Machine-learning estimates, not calculations

Crystal, Space group, System, Theory, Remark, Result
wurtzite gallium(III) nitride, "P63mc, #186", barium–hafnium complex (Ba_Ga–Hf_Ga), ML-predicted HSE06 hybrid DFT, shallow levels aren't counted, (0/+) thermodynamic transition level above the valence band edge 0.67 eV
4H-SiC, P63mc, Bi on C's site next to Se on Si's site, ML-estimated HSE06 hybrid DFT, shallow levels aren't counted, (+/2+) thermodynamic transition level above the valence band edge 1.21 eV